Estimated by a model fitted to DFT

formula, symmetry, system, method, result
wurtzite GaN, -, Ge_Ga-Ti_Ga pair, ML-estimated HSE06, charge-neutral pair binding energy 0.04 eV
α-quartz SiO2, P3221, one Te atom in place of a host O atom with one Ga atom in place of a host Si atom as its nearest neighbour, surrogate HSE06, binding energy for E_F pinned at mid-gap 0.63 eV
4H-SiC, P63mc, substitutional B on the C sublattice paired with a N atom at an interstitial site, ML-predicted HSE06, charge-conserving binding energy for B_C(-1) + N_i(-1) → B_C–N_i(-2) -0.34 eV
monoclinic HfO2, -, S on O's site next to interstitial Fe, ML-predicted HSE06, stabilization energy of the pair in S_O(+2) + Fe_i(+3) → S_O–Fe_i(+5) -0.79 eV
bulk 2H-WSe2, -, single Si atom replacing Se directly beside one Ca atom in place of a host W atom, estimated HSE06, binding energy with pair and constituents neutral 1.32 eV
HfZrO4, Pc, "Sr on Zr's site next to Ta on Hf's site, an ordered alloy", estimated HSE06, "energy lowering upon pairing, Sr_Zr(-2) + Ta_Hf(0) → Sr_Zr–Ta_Hf(-2) 0.19 eV"
zinc-blende AlAs, F-43m, V_As defect immediately neighbouring the As monovacancy, surrogate HSE06, binding energy associated with v_As(-1) + v_As(-1) → v_As–v_As(-2) 0.57 eV
bulk hexagonal BN, -, P at a site normally held by B and Ga on the B sublattice on neighbouring sites, ML-predicted HSE06, complex binding energy for total charge +2 0.31 eV
wurtzite AlN, -, S_N substitutional defect in the first coordination shell of one P atom in place of a host Al atom, ML-estimated HSE06, pair binding energy for a Fermi level at the conduction band's bottom 2.07 eV
β-Ga2O3, -, missing gallium atom beside substitutional carbon on the oxygen sublattice, ML-HSE06, E_B (neutral) 5.95 eV
germanium, -, Mn_i-Na_i pair, estimated HSE06, E_B (neutral) 0.29 eV
zinc-blende GaAs, F-43m, Nb_Ga-K_i complex, ML-HSE06, binding energy evaluated at the conduction band's bottom 0.23 eV
alpha-Al2O3, -, Fe on Al's site next to a vacancy of O, ML-HSE06, stabilization energy of the pair in Fe_Al(-1) + v_O(0) → Fe_Al–v_O(-1) 1.17 eV
wurtzite BeO, -, complex of Zn replacing a Be atom and a Be interstitial, ML-estimated HSE06, fixed-charge binding energy (q = -2) 1.94 eV
diamond cubic Si, Fd-3m, Pd atom occupying a Si site beside a Ni_Si substitution, ML-predicted HSE06, "energy lowering upon pairing, Ni_Si(-1) + Pd_Si(-1) → Ni_Si–Pd_Si(-2) 1.01 eV"
molybdenite (MoS2), P63/mmc, Ge on Mo's site next to P on S's site, ML-predicted HSE06, binding energy of the -3 complex -0.83 eV
monoclinic ZrO2, P21/c, Ca atom occupying a Zr site next to a K atom at an interstitial site, estimated HSE06, binding energy for all-neutral constituents 4.02 eV
wurtzite ZnO, P63mc, Cu on the Zn sublattice next to the Ge-on-Zn substitution, surrogate HSE06, neutral complex dissociation energy 0.62 eV